Machine-learned estimates follow: all values approximate what the named method would give, and none is a calculation or measurement. Some random noise has been added.

The ML-predicted HSE06 prediction for the incremental interstitial binding energy of an interstitial vanadium atom bound to a cluster of one P substituted next to a vacancy in Si (elemental silicon) (remark: all defects neutral) is 3.6 eV.
Property: binding energy (positive if they attract) (between neutral defects); system: Fe at an interstitial site complexed with S at an interstitial site in α-Ge; ML-predicted HSE06 value: 1.1 eV.
The short answer is that the ML-predicted HSE06 association energy for neutral defects (isolated defects minus complex) for a Mn_{i}-N_{i} pair in Ge (germanium) is 2.5 eV.
Next is the W_{i}–S_{Ge} center in α-germanium, where ML-predicted HSE06 puts the binding energy (positive if they attract) (between neutral defects) at 1.4 eV.
The short answer is that the ML-predicted HSE06 binding energy of the complex for neutral pair from neutral constituents (positive if bound) for substitutional chlorine complexed with substitutional gold in diamond cubic elemental silicon (Fd3̄m, no. 227) is about 2.1 eV.
Note on the vacancy-dopant cluster NGeV in Si: total binding energy (fully separated minus clustered, neutral charge states throughout) with ML-predicted HSE06 is about 2.78 eV.
Turning to Li_Ge–Ni_i in α-Ge, the ML-predicted HSE06 binding energy (positive if they attract) (between neutral defects) amounts to about 2.9 eV.
ML-predicted HSE06 puts the binding energy (neutral pair from neutral constituents, positive if bound) for the complex formed by indium incorporated on the silicon sublattice and an interstitial carbon atom in zincblende SiGe (F$\bar{4}$3m, an ordered alloy) at 0.88 eV.
Our ML-predicted HSE06 estimate of the binding energy (positive if they attract) (between neutral defects) for the complex formed by a substitutional scandium impurity at the germanium site and a substitutional vanadium impurity at the germanium site in zinc blende Si0.5Ge0.5 (ordered mixed crystal) is about 1.47 eV.
For reference, the ML-predicted HSE06 complex binding energy (> 0 is attractive) for neutral defects for the aluminum–antimony complex (Al_{Si}–Sb_{Si}) in zinc-blende SiGe (ordered alloy) is 1.2 eV.
The table lists the ML-predicted HSE06 E_b (positive = bound) for neutral defects for a Mg-for-Si substitution paired with a Pd-for-Si substitution in zinc-blende Si0.5Ge0.5 (alloy in an ordered configuration) as 0.6 eV.
What does ML-predicted HSE06 give for the binding energy E_b (neutral pair from neutral constituents, positive if bound) of the Li_i-Mn_i associate in diamond cubic Si (Fd-3m)? about 0.5 eV.
The incremental binding energy (separate cluster and interstitial minus the combined complex, all neutral) obtained with ML-predicted HSE06 for a single Au interstitial attached to the vacancy-centred SiV cluster in diamond-cubic Ge (Fd-3m) is 5.0 eV.
In this work, the binding energy (neutral pair from neutral constituents, positive = bound) for a complex of Sc substituting for Ge and Co substituting for Ge in zinc-blende Si$_{0.5}$Ge$_{0.5}$ (F$\bar{4}$3m, ordered alloy phase) at the ML-predicted HSE06 level is about 1.1 eV.
Within ML-predicted HSE06, the association energy (neutral defects, energy released on pairing) for Li on Ge's site next to interstitial Ru in zinc-blende SiGe (F-43m, an ordered alloy) comes to 2.77 eV.
Within the ML-predicted HSE06 approximation, the pair binding energy (neutral defects, positive means attraction) for a pair made of ruthenium incorporated on the silicon sublattice and yttrium incorporated on the silicon sublattice (RuSi–YSi) in zinc-blende Si0.5Ge0.5 (ordered alloy) takes the value 0.8 eV.
Note on the Mn–Na complex (Mnᵢ–Naᵢ) in zincblende Si₀.₅Ge₀.₅ (F4̄3m, atomically ordered alloy): binding energy (positive if they attract) (between neutral defects) with ML-predicted HSE06 is 0.9 eV.
The ML-predicted HSE06 number for the incremental interstitial binding energy of Nb at an interstitial site attached to a cluster of one C substituted next to a vacancy in Ge (remark: all defects neutral) is about 4.5 eV.
